Task: estimate the ML-r²SCAN result for the (100) surface plane of cubic Rh8Ta17W7 (#225).
Answer: surface energy 3.1 J/m2

Task: estimate the ML-r2SCAN+rVV10 result for Ge39Te19Se24S18 glass (at.%) (remark: a learned potential made the glass).
Answer: formation energy -0.1 eV/atom

Task: estimate the ML-r²SCAN result for the (100) surface plane of orthorhombic IrOs2Te6 (#62).
Answer: surface energy 0.8 J/m2

Q: What does ML-HSE06 give for tetragonal Ac3Zr10SiS18 (#115)?
A: The estimated band gap is 0.0 eV.